Ga–Al–Ge–Se glass (38 at.% Ga, 17 at.% Al, 7 at.% Ge and 38 at.% Se) by ML-r2SCAN+D3 (remark: a learned potential made the glass) => E_form -0.57 eV per atom
amorphous Sb63Mg37 oxide by ML-r2SCAN (remark: a learned potential made the glass) => E_form -2.19 eV per atom
amorphous Si90Cu8Ti2 oxynitride with 37% N by ML-r2SCAN (remark: a learned potential made the glass) => E_form -2.07 eV per atom
amorphous Si86La14 oxide by ML-r2SCAN (remark: a learned potential made the glass) => E_form -3.03 eV per atom